RbNpO5Hf (Cmc2_1) by ML-r²SCAN shifted to the HSE06 gap -> theoretical maximum power conversion efficiency of a 0.5 μm thick solar cell from direct absorption 1.3 %
In2VErO7 (Amm2) by ML-r²SCAN+U shifted to the HSE06 gap -> theoretical maximum power conversion efficiency of a 0.5 μm thick solar cell from direct absorption 0.2 %